Machine-learning estimates, not calculations

crystal, space group, case, functional, remark, result
wurtzite GaN, P63mc, B on Ga's site next to interstitial Cu, surrogate HSE06, shallow levels aren't counted, (−1/+1) charge transition level above the VBM 2.97 eV
beta-gallium oxide, C2/m, As incorporated on the Ga sublattice adjacent to In incorporated on the Ga sublattice, estimated HSE06, -, pair binding energy for EF at midgap (isolated defects minus complex) 0.05 eV
4H-silicon carbide, -, Zr incorporated on the C sublattice adjacent to a Fe interstitial defect, estimated HSE06, -, pair binding energy for neutral defects (isolated defects minus complex) 0.62 eV
cuprous oxide (Cu2O), Pn-3m, Mg incorporated on the Cu sublattice adjacent to Si incorporated on the Cu sublattice, surrogate HSE06, -, pair binding energy for neutral defects (isolated defects minus complex) 0.83 eV
anatase TiO2, I41/amd, Cl on O's site next to Li on Ti's site, surrogate HSE06, -, pair binding energy for Cl_{O}⁺¹ + Li_{Ti}⁻¹ → (Cl_{O}-Li_{Ti})⁰ (isolated defects minus complex) 1.43 eV
ZnTe, F-43m, "Pd migration by the interstitial mechanism, zinc-blende, charge +2", surrogate r²SCAN, -, migration barrier 0.61 eV
InGaZnO4, P2/m, "O on Ga's site next to Si on Ga's site, an ordered alloy", ML-estimated HSE06, shallow levels aren't counted, (+1/+2) charge transition level above the VBM 1.84 eV
α-alumina, -, Be incorporated on the Al sublattice adjacent to La incorporated on the Al sublattice, ML-predicted HSE06, shallow levels aren't counted, (−1/0) charge transition level above the VBM 1.74 eV
α-quartz germanium dioxide, -, "interstitial N diffusion, charge state 0", estimated r²SCAN, -, migration barrier 1.31 eV
tungstenite (tungsten disulfide), P63/mmc, F incorporated on the S sublattice adjacent to Nb incorporated on the W sublattice, ML-HSE06, shallow levels aren't counted, (−1/0) charge transition level above the VBM 1.24 eV
wurtzite AlN, P63mc, Re on Al's site next to interstitial Al, surrogate HSE06, -, pair binding energy for EF at midgap (isolated defects minus complex) 1.22 eV
zinc-blende aluminum arsenide, -, "Al-vacancy-assisted migration of Al-site Ta, charge state -2", estimated HSE06, -, migration barrier 2.06 eV
zinc-blende ZnSe, -, "interstitial P diffusion, charge state -1", ML-predicted HSE06, -, migration barrier 0.87 eV
monoclinic HfO2, P21/c, "Na on Hf's site next to interstitial vanadium (V, which isn't a vacancy)", ML-predicted HSE06, shallow levels aren't counted, (0/+2) charge transition level above the VBM 0.86 eV
tetragonal tin monoxide, -, In incorporated on the Sn sublattice adjacent to Mo incorporated on the Sn sublattice, ML-estimated HSE06, -, pair binding energy for In_{Sn}⁻¹ + Mo_{Sn}⁺¹ → (In_{Sn}-Mo_{Sn})⁰ (isolated defects minus complex) 0.26 eV
β-Si3N4, P63/m, Ga on Si's site next to Ge on Si's site, surrogate HSE06, -, pair binding energy for EF at midgap (isolated defects minus complex) -0.06 eV